ML-DFT-r2SCAN predicts that TaHfTbN₄ (0 0 1) (Pbca, orthorhombic) (remark: 4f levels left out) has an ionization energy of 4.94 eV.
ML-DFT-r2SCAN predicts that Cd₂MgLa₃As₃O₃ (C2, monoclinic) (at 300 K) has an isotopically pure lattice thermal conductivity of 2.75 W/(m K).
ML-r2SCAN+rVV10 predicts that CuHoNa₂Rb₂S₄ (P-1, triclinic) has a bulk modulus of 35.3 GPa.
ML-DFT-r2SCAN predicts that the (151) surface of Pr2Se3Bi (Cmmm) has a work function of 3.48 eV.